Predictions of a model fitted to DFT for possibly hypothetical materials

According to ML-HSEsol, Tl4SiO4 (Cc) (remark: without LO-TO splitting) has a highest zone-center phonon of 923 cm-1.

At the ML-HSE06 with spin–orbit coupling level, an In$_{0.3125}$Al$_{0.3125}$Ga$_{0.375}$N/ZnO heterostructure, strained to ZnO (0001) (remark: this method failed a lab check) shows a hole barrier from the first layer into the second of 0.01 eV.

At the ML-r2SCAN+rVV10 level, CsRb3I4 (Pnma) shows a predicted band gap of 4.30 eV.

At the ML-r2SCAN meta-GGA level, Ag$_2$Mo$_3$OS$_6$ (P$\bar{6}$2m) shows a formation energy of -0.82 eV/atom.

At the ML-HSE06 hybrid DFT level, C3H5ClN2O (P21/c) shows an electronic permittivity of 2.73.

At the ML-r2SCAN meta-GGA level, Al$_2$CdSe$_4$ (Pnma) (at T = 300 K) shows an isotopically pure lattice thermal conductivity of 2.64 W/(m K).

According to ML-r2SCAN+D3, amorphous Ge$_{12}$Si$_{35}$Te$_{17}$S$_{36}$ (at.%) (remark: a learned potential made the glass) has a predicted gap without tail states of 1.79 eV.

According to ML-r2SCAN meta-GGA, a (110)-oriented Mg$_4$Ti$_6$O$_4$N$_5$ surface (Cmmm) has a work function of 2.98 eV.

At the ML-r2SCAN with HSE06 band edges level, 6H-SiC(000$\bar{1}$) covered by YPt$_3$ (remark: this method failed a lab check) shows an electron barrier of 0.96 eV.

According to ML-HSE06 hybrid DFT, Ba$_4$GaTi$_2$NbO$_{12}$ (I4/mmm) has a predicted band gap of 3.41 eV.

At the ML-r2SCAN meta-GGA level, crystalline V$_3$NbC$_4$ on an amorphous HfO$_2$ substrate, with 4.5 O/nm² at the interface (remark: a learned potential made the glass) shows a unrelaxed work of separation of 3.02 J/m².

At the ML-r2SCAN meta-GGA level, a (011)-oriented HfTh$_3$Si$_4$ surface (Pm) shows a surface energy of 1.37 J/m2.